Neural-network predictions for known or invented materials (not simulated directly).

[ML-r2SCAN+rVV10] orthorhombic CdBeTe2 (space group Immm): lattice contribution to the thermal conductivity at room temperature (directional average, single isotope per element, r2SCAN + BTE) = 4 W m-1 K-1
[ML-r2SCAN+rVV10] orthorhombic BaMnSc2S5 (space group Pnma): lattice contribution to the thermal conductivity at room temperature (directional average, single isotope per element, r2SCAN + BTE) = 2.2 W m-1 K-1